Cd8P5I (P6mm) was studied in ML-r2SCAN+rVV10, where its effective hole mass equals 0.77 m_0.